Machine-learning estimates, not calculations

We ran ML-predicted hybrid DFT (HSE06) on a C–Se defect pair (Cᵢ–Se_Ge) in diamond-cubic Ge (space group Fd3̄m) and found that its binding energy (Se_Ge²⁺ + Cᵢ⁻ → (Se_Ge–Cᵢ)⁺, energy released on pairing) is 1.09 eV.